Surrogate-model predictions for possibly hypothetical materials

ML-DFT-r2SCAN gives NaTeO2Cl(201) surface (P21/m) (from the bulk band edges) a VBM depth below vacuum of 6.59 eV.